Compound & Theory & Interface energy [J/m²] \\
\hline
InAlP2(110) contacted by Ga & ML-r2SCAN meta-GGA & 0.48 \\
InAlP2(110) contacted by VRh3 & ML-r2SCAN meta-GGA & 0.06 \\